Estimates for ideal, clean interfaces

compound & theory & separation work [J/m2] \\
\hline
Pnma Ni2Ge(101) on P63/mmc AuSn(10-10) & ML-r²SCAN+rVV10 & 1.94 \\
Pnma lanthanum indate (001) deposited on Fm3̄m strontium fluoride (110) & ML-r²SCAN+rVV10 & 1.06 \\
Pm3̄n Nb₃Pt(110) deposited on P4₂/mnm molybdenum dioxide (001) & ML-r²SCAN+rVV10 & 3.63 \\
I-42m Cu2CdSnTe4(101) on C2/c SnNb2O6(100) & ML-r²SCAN+rVV10 & 0.45 \\